Neural-network predictions (not simulated directly).

[ML-r2SCAN meta-GGA] ZrRh2 [Immm]: formation enthalpy = -0.74 eV/atom
[ML-r2SCAN+U] Mn₂O₉Sr₃Ti [P6̄]: formation enthalpy = -2.85 eV/atom
[ML-r2SCAN meta-GGA] CaTe₂Zn₃ [Cmcm]: formation enthalpy = -0.66 eV/atom
[ML-r2SCAN+rVV10] Cd₅S₄Te [I4̄]: formation enthalpy = -0.72 eV/atom